Machine-learning estimates, not calculations

1. ZnTe (space group F-43m), phosphorus hopping between interstitial positions, zinc-blende, +3 charge state: ML-r²SCAN migration barrier 1.06 eV
2. ZnSe (space group F-43m), palladium hopping between interstitial positions, zinc-blende, neutral: estimated HSE migration barrier 0.47 eV
3. GaP (space group F-43m), migration of the Ca(Ga)–V(Ga) pair, zinc-blende, -4 charge state: estimated HSE migration barrier 2.26 eV
4. SiC (space group P6_3mc), arsenic hopping between interstitial positions, 4H, +3 charge state: estimated HSE migration barrier 2.55 eV
5. InGaAs2 (space group P-4m2), Cr migration by the interstitial mechanism, ordered zinc-blende, charge +2: ML-HSE migration barrier 0.65 eV
6. C (space group Fd-3m), migration of the Co(C)–V(C) pair, diamond-cubic, +1 charge state: estimated HSE migration barrier 7.78 eV
7. TaN (space group P-6m2), W migration by the vacancy mechanism, WC-type, on N's site, paired with a vacancy of N: ML-r²SCAN migration barrier 4.84 eV
8. GaN (space group P6_3mc), manganese hopping between interstitial positions, wurtzite, +1 charge state: estimated HSE migration barrier 1.63 eV
9. WSe2 (space group P6_3/mmc), beryllium hopping between interstitial positions, bulk 2H, neutral: ML-estimated r²SCAN migration barrier 1.08 eV
10. SnO (space group P4/nmm), Br migration by the interstitial mechanism, tetragonal, charge +1: ML-HSE migration barrier 0.86 eV
11. AlLaO3 (space group R-3c), gallium hopping between interstitial positions, rhombohedral, +1 charge state: ML-r²SCAN migration barrier 1.26 eV
12. ZnS (space group F-43m), migration of the Si(S)–V(S) pair, zinc-blende, neutral: ML-predicted HSE migration barrier 2.05 eV